Predictions of a model fitted to DFT for materials that may not exist (not calculations)

PdZnP2O7 [#74], at 300 K | ML-r²SCAN | isotopically pure lattice thermal conductivity: 3.1 W/(m K)
Sn2Cs4I3Cl9 [#99], temperature: 300 | ML-r²SCAN | mean lattice thermal conductivity with one isotope of each element at 300 K by the Boltzmann equation in r2SCAN: 0.4 W/(m K)
AlInAg2Se4 [#82], at 300 K | ML-r²SCAN | isotopically pure lattice thermal conductivity: 0.6 W/(m K)
AlKGeO4 [#173] | ML-r²SCAN | mean lattice thermal conductivity with one isotope of each element at 300 K by the Boltzmann equation in r2SCAN: 1.4 W/(m K)
AlAgSeS [#1], at 300 K | ML-r2SCAN+rVV10 | isotopically pure lattice thermal conductivity: 0.7 W/(m K)
SnRb2P2 [#72], at 300 K | ML-r2SCAN+rVV10 | isotopically pure lattice thermal conductivity: 1.2 W/(m K)
Fe4As6O21 [#159], at 300 K | ML-r2SCAN+U | isotopically pure lattice thermal conductivity: 2.4 W/(m K)
In2MgSe4 [#82] | ML-r2SCAN+rVV10 | mean lattice thermal conductivity with one isotope of each element at 300 K by the Boltzmann equation in r2SCAN: 4 W/(m K)
ZnNiFeGaO5 [Pm], at 300 K | ML-r2SCAN+U | isotopically pure lattice thermal conductivity: 23 W/(m K)
InNaGeSe4 [#4], at 300 K | ML-r2SCAN+rVV10 | isotopically pure lattice thermal conductivity: 0.7 W/(m K)
Ni4ZnO5 [#71], at 300 K | ML-r2SCAN+U | isotopically pure lattice thermal conductivity: 22 W/(m K)
TmCrO4 [I4122], at 300 K | ML-r2SCAN+U | isotopically pure lattice thermal conductivity: 6 W/(m K)
Be2MgLi3P3 [#107], at 300 K | ML-r2SCAN+rVV10 | isotopically pure lattice thermal conductivity: 5 W/(m K)
BaCa3Zr4Se12 [Pm] | ML-r²SCAN | mean lattice thermal conductivity with one isotope of each element at 300 K by the Boltzmann equation in r2SCAN: 1.3 W/(m K)
FeF3 [#182], at 300 K | ML-r2SCAN+U | isotopically pure lattice thermal conductivity: 7 W/(m K)
Fe2Mn2ZrSr3O12 [#164], at 300 K | ML-r2SCAN+U | isotopically pure lattice thermal conductivity: 4 W/(m K)